WSeS (P-6m2), W vacancy by ML-r²SCAN+rVV10 with HSE06 band edges (remark: further charges may be stable) => (-1/0) thermodynamic transition level above the valence band edge 0.8 eV